Calculated results with some random noise added

* m-HfO2, interstitial H next to interstitial H: approximate HSE06 (0/-2) level measured from the valence band maximum 4.19 eV